Estimated by a model fitted to DFT

estimated r2SCAN+rVV10 run on FeNi₃ (111)/YB₂ (101̄1) junction finished: ideal work of separation (W_sep) = 3.14 J/m^2
estimated r2SCAN+rVV10 run on NiMnSb (110)/Ta₂Se₃ (101̄) junction finished: ideal work of separation (W_sep) = 0.88 J/m^2
estimated r2SCAN+rVV10 run on Nb₂Se (100)/FeCo (110) junction finished: ideal work of separation (W_sep) = 3.1 J/m^2
estimated r2SCAN+rVV10 run on P213 CoSi(100) on I4/mcm SrS2(001) (remark: this method failed a lab check: work of separation) finished: ideal work of separation (W_sep) = 2.18 J/m^2
estimated r2SCAN+rVV10 run on AcH₂ (111)/TiGe₂ (001) junction finished: ideal work of separation (W_sep) = 1.8 J/m^2
estimated r2SCAN+rVV10 run on RuAl (110)/Ba₂SnO₄ (001) junction (remark: this method failed a lab check: work of separation) finished: ideal work of separation (W_sep) = 0.73 J/m^2
estimated r2SCAN+rVV10 run on Rh (111) deposited on HfSi (210) (remark: this method has passed no lab check, and failed one on pairs that react) finished: separation work = 4.6 J/m^2
estimated r2SCAN+rVV10 run on Ti₃O (0001)/ZrNi₃ (101̄0) junction finished: ideal work of separation (W_sep) = 5.23 J/m^2